Surrogate-model predictions

Q: What does ML-estimated HSE06 give for a complex of a single Y atom replacing Ge and Ga substituting for Ge at nearest-neighbour separation in rutile GeO2 (remark: shallow levels aren't counted)?
A: The ε(+1/0) above the valence band maximum is 0.17 eV.

Q: What does ML-HSE06 give for a F dopant on an O site next to vanadium in an interstitial position in β-Ga2O3?
A: The complex binding energy ((F(O)–vanadium(i))^{+4} from F(O)^{+1} + vanadium(i)^{+3}, energy released on pairing) is -1.07 eV.